Machine-learned estimates follow: all values approximate what the named method would give, and none is a calculation or measurement. Some random noise has been added.

Here the relaxed interfacial work of separation for a film of Re(0001) on ζ-Fe2N-type Mo2C(111) with 13.3 atoms/nm² of Cl at the interface (remark: not checked against measurements) is given by estimated r2SCAN as 2.1 J/m².
According to estimated r2SCAN, the work of separation for the interface between Y(0001) and ε-TaN-type TaN(10-11) containing an amount of F equivalent to 0.42 ML (remark: not checked against measurements) equals 2.4 J/m².
For AgMg(110)/MoB2(10-14) (rhombohedral MoB2 structure) with 0.50 ML of O between film and substrate (remark: not checked against measurements), the estimated r2SCAN work of separation (relaxed separated slabs minus the joined interface, per unit area, with the impurity on its preferred side) is 1.9 J/m2.
The entry for the Ca(111)/aluminium diboride-type ScB2(10-11) boundary decorated with 6.4 atoms/nm² of S (remark: this method has passed no lab check, and failed one on pairs that react) records the estimated r2SCAN+rVV10 relaxed work of adhesion as 1.44 J/m².
Estimated r2SCAN puts the separation energy per unit area (after relaxation, impurity kept on the side that minimizes the energy) for an overlayer of Ag(001) on Nb2O5(111) (B-type pentoxide structure) with 1/3 ML of Ti at the buried interface (remark: not checked against measurements) at 0.63 J/m2.
With the estimated r2SCAN+rVV10 functional, the work of separation (relaxed, with the impurity staying on whichever surface gives the lower energy) for the Pd(111)/Mo2C(101) (ζ-Fe2N structure) junction incorporating H at a coverage of 3/4 ML (remark: this method has passed no lab check, and failed one on pairs that react) works out to 2.69 J/m².
Note on ε-TaN-type TaN(10-11) coated with Os(0001), with a sheet density of 1.8e14 P atoms per cm² at the boundary (remark: not checked against measurements): relaxed adhesion energy (work per area to split the interface, minimized over which surface keeps the impurity) with estimated r2SCAN is 2.26 J/m2.
Question: For Pd(001) bonded to MoO2(100) (tugarinovite structure) with 4.3 P atoms per square nanometre in between (remark: this method has passed no lab check, and failed one on pairs that react), what is the work of separation (relaxed separated slabs minus the joined interface, per unit area, with the impurity on its preferred side) in estimated r2SCAN+rVV10? Answer: about 1.03 J/m².
